crystal & symmetry & case & theory & remark & result \\
\hline
Ti2AlN on InGaAs2(001) & - & - & ML-r2SCAN & - & specific interfacial energy -0.52 J m-2 \\
GaRhO$_3$ & R3c, rhombohedral & - & ML-r2SCAN & - & G 98 GPa \\
Tl2TeBr4 & I4/mmm & neutral Te vacancy, Te-rich & ML-r²SCAN+rVV10 & - & defect formation enthalpy ΔH$_f$ 1.21 eV \\
AgMgGaF$_6$ & P$\bar{3}$1c, trigonal & - & ML-r2SCAN & - & hole mass 6.5 mₑ \\
amorphous Si$_{0.53}$Ta$_{0.24}$Y$_{0.23}$O$_2$ & - & - & ML-HSE06 & a learned potential made the glass & predicted gap with tail states 5.22 eV \\
C$_{10}$H$_7$O$_5$W & P$\bar{1}$, triclinic & - & ML-r2SCAN & - & average electron effective mass 5.4 mₑ \\
cubic BeSe(111)A covered by pyrochlore Bi$_2$Ir$_2$O$_7$(111) & - & - & ML-r²SCAN+rVV10 with HSE06 band edges & this method failed a lab check & electron barrier height 2.20 eV \\
amorphous Nb$_{0.79}$Ge$_{0.21}$O$_{2.4}$ & - & - & ML-r²SCAN+rVV10 & a learned potential made the glass & Young's modulus 61 GPa \\
RaTiO$_3$ & Imma, orthorhombic & - & ML-r2SCAN & without LO-TO splitting & maximum zone-center phonon frequency (no LO-TO splitting) 680 1/cm \\
TeSe$_2$ bilayer & - & - & ML-r²SCAN+rVV10 & this method failed a lab check & reversible work of separation per unit interface area 0.298 J m-2 \\
CsW4Cl11 & Pmma & O on Cl's site, in the growth that favours it most & ML-r²SCAN+rVV10 with HSE06 band edges & further charges may be stable & E$_{form}$ (E$_F$ at midgap) 0.93 eV \\
K$_3$Ni$_2$TaO$_6$ & C2/m, monoclinic & (131)-oriented surface & ML-r²SCAN+U & - & ionization energy 3.69 eV \\
amorphous Lu73B14Mg13 oxide & - & - & ML-r²SCAN with HSE06's shift & a learned potential made the glass; this method failed a lab check & predicted E$_g$ (Tauc) 5.19 eV \\
Ba$_2$Ta$_2$O$_7$ & Imma, orthorhombic & - & ML-DD-RSH-CAM with spin-orbit coupling & - & predicted band gap 5.52 eV \\
La24ScGa7Pt4 & P6/mmm & - & ML-r2SCAN & - & formation energy from the elements -0.56 eV/atom \\
InSnCuBr6 & P1 & - & ML-r²SCAN+U+rVV10 & - & hole mass 3.7 mₑ \\